Learned estimates of DFT results for materials that may not exist

amorphous Ta0.9La0.1O2.4 on 4H-SiC by ML-r2SCAN with hybrid band edges (remark: a learned potential made the glass; this method failed a lab check) -> electron barrier 0.4 eV